Surrogate-model predictions

compound	theory	remark	work of separation [J/m²]
orthorhombic Ni2Si(101) deposited on CsCl-type YbPd(110)	ML-estimated r2SCAN+rVV10	-	2.84
rutile-type SiO2(110)/Mg(0001) interface	ML-estimated r2SCAN+rVV10	this method failed a lab check: a work of adhesion's change between two substrates	1
tetragonal Pd4Se(100) deposited on H-phase Ti2AlN(0001)	ML-estimated r2SCAN+rVV10	-	5.39
body-centered cubic V(110) deposited on trigonal TiSe2(0001)	ML-estimated r2SCAN+rVV10	-	2.41
CsCl-type PrMg(100) deposited on tetragonal BaSrTi2O6(100) [perovskite (110)]	ML-estimated r2SCAN+rVV10	this method failed a lab check: work of separation	2.01
P63/mcm Zr5Si3(10-10) on P4/mmm CoPt(100)	ML-estimated r2SCAN+rVV10	-	4.67
cubic TiN(100) deposited on CsCl-type TbMg(100)	ML-estimated r2SCAN+rVV10	-	2.05
cubic V3Sb(111) deposited on cubic Fe3O4(111)	ML-estimated r2SCAN+rVV10	-	3.34
LiNbO3(11−20)/Zr(0001) interface	ML-estimated r2SCAN+rVV10	this method failed a lab check: a work of adhesion's change between two substrates	2.89
hexagonal Mo2GaC(10-10) deposited on rhombohedral Y2C(0001)	ML-estimated r2SCAN+rVV10	-	2.21
Ni2B(112)/Li(110) interface	ML-estimated r2SCAN+rVV10	this method has passed no lab check, and failed one on pairs that react	2.78
L12 TmIn3(100) deposited on orthorhombic Ag2BaSnS4(001)	ML-estimated r2SCAN+rVV10	this method failed a lab check: work of separation	1.19
Pm-3n Mo3Si(110) on Fm-3m MgO(100)	ML-estimated r2SCAN+rVV10	this method failed a lab check: work of separation	1.3
CsCl-type YAg(111) deposited on body-centered cubic Mo(110)	ML-estimated r2SCAN+rVV10	-	2.92
tetragonal Ti2N(110) deposited on orthorhombic Sr2PdO3(001)	ML-estimated r2SCAN+rVV10	this method failed a lab check: work of separation	2.67
cubic FeCo(110) deposited on cubic MgAg(110)	ML-estimated r2SCAN+rVV10	-	3.1
I4/mmm In(110) on Fddd Sc2Te3(001)	ML-estimated r2SCAN+rVV10	this method failed a lab check: work of separation	0.53
VC(110)/Ce(111) interface	ML-estimated r2SCAN+rVV10	this method has passed no lab check, and failed one on pairs that react	4.45
Fm-3m Ag(111) on Pm-3n Nb3Sn(110)	ML-estimated r2SCAN+rVV10	-	2.89
hexagonal Hf2S(0001) deposited on cubic BaZrO3(100)	ML-estimated r2SCAN+rVV10	this method failed a lab check: work of separation	2.15
I4/mmm La2BiO2(101) on P63/mmc Mg(0001)	ML-estimated r2SCAN+rVV10	-	1.19
R-3m LiPb(11-20) on Pnma SrCaSn(100)	ML-estimated r2SCAN+rVV10	this method failed a lab check: work of separation	0.84
hexagonal Re(0001) deposited on face-centered cubic Pt(111)	ML-estimated r2SCAN+rVV10	-	6.05
cubic YIr2(111) deposited on monoclinic Y2SiO5(11-1)	ML-estimated r2SCAN+rVV10	this method failed a lab check: work of separation	1.73